{"formula": "monoclinic Pt5Co5Mg2", "sg": "C2/m, no. 12", "xc": "ML-DFT (r2SCAN)", "formation energy [eV/atom]": -0.3}
{"formula": "amorphous Si82Al18 oxynitride with 56% N", "xc": "ML-r2SCAN+rVV10", "remark": "a learned potential made the glass", "dens. [g cm⁻³]": 2.9}